ZnAl2SnO6 (Fdd2) | ML-DD-r2SCANH with spin-orbit coupling | predicted band gap 5.8 eV
C13H11Cl2O2Sb (P21/m) | ML-HSE | predicted band gap 3.6 eV
ordered Hf0.5Zr0.5Se (P-6m2) | ML-HSE | predicted band gap 0.0 eV
Rb11NpI6Br6Cl2 (P-1) | ML-HSE | predicted band gap 3.3 eV
La3Bi2CaO9 (I4mm) | ML-HSE | predicted band gap 0.0 eV
ordered Li3Sr0.5Ca1.5PN4 (P-3m1) | ML-DD-RSH-CAM with spin-orbit coupling | predicted band gap 3.7 eV
Cs4K3NaCl8 (R-3m) | ML-HSE | predicted band gap 6.2 eV
KScH (R-3m) | ML-HSE | predicted band gap 0.0 eV
Ba3Sc2TaO9 (R-3m) | ML-HSE | predicted band gap 0.0 eV
CsBa3NaZr4N4F12 (P1) | ML-HSE | predicted band gap 3.7 eV
Sr3O2Te (Immm) | ML-HSE | predicted band gap 2.8 eV
SrGa2P2 (P63/mmc) | ML-HSE | predicted band gap 0.6 eV
LiAmTcBi (F-43m) | ML-HSE | predicted band gap 0.0 eV
AgEuGdO3 (Cccm) | ML-HSE | predicted band gap 0.2 eV
Li3Lu2Tl3Se6S3 (P-1) | ML-HSE | predicted band gap 1.5 eV
CsRaYWO6 (F-43m) | ML-HSE | predicted band gap 3.8 eV
LiBIn4Se8 (R3m) | ML-HSE | predicted band gap 0.7 eV
Sr7Cd21Ga12Sb12S28 (Pmm2) | ML-HSE | predicted band gap 1.0 eV
Cs2Al2O3Cl2 (C2/m) | ML-HSE | predicted band gap 6.1 eV
TbAs2P2HO12 (P21212) | ML-HSE06+D3 (remark: 4f levels left out) | predicted band gap 6.2 eV
Ti4H5 (P-42m) | ML-HSE | predicted band gap 0.0 eV
InNb3O8 (P-1) | ML-HSEsol | predicted band gap 2.0 eV
BiSbSeS3 (C2/m) | ML-HSE | predicted band gap 1.3 eV
Hf7O11N2 (P1) | ML-HSE | predicted band gap 4.9 eV
LiZrSbSe4 (Imma) | ML-HSE | predicted band gap 0.8 eV
Ba4NBr5 (C2/m) | ML-HSE | predicted band gap 2.7 eV
RaGaSbO5 (Pna21) | ML-HSE | predicted band gap 3.8 eV
K2HgGeTe4 (I-4) | ML-HSEsol | predicted band gap 1.3 eV
cupric chromate (Cmcm) | ML-GW (G0W0 from r2SCAN) | predicted band gap 1.7 eV
ordered Rb0.5Na0.5AlTe2 (C2/c) | ML-HSE | predicted band gap 2.7 eV
InSb3O6 (R3m) | ML-HSE06+D3 | predicted band gap 3.5 eV
NaLiPuNb3O12 (R-3m) | ML-HSE | predicted band gap 2.5 eV